Estimates, from a fitted model

Each compound, then its ML-estimated fundamental band gap [electron-volts]
Ta0.21Hf0.79N0.5O1.5 2.91
Ba2As1.5Bi0.5Se5 1.25
BaH9O5Br 5.41
Ti3Zn2O8 3.26
PRbS6SeSn 2.41
BaK1.6Rb0.4SnS4 3.22
ZnSiSb2 1.18
Na4B9S9 2.73